* YCuOBr2 (P6_3, #173): ML-HSE06 hybrid DFT predicted band gap Eg 3.5 eV